Output of a DFT surrogate for real and hypothetical materials.

Calculations on tetragonal La2In5As2 [P4/mmm] with ML-r2SCAN meta-GGA yield an elastic stiffness constant C12 of 41 GPa.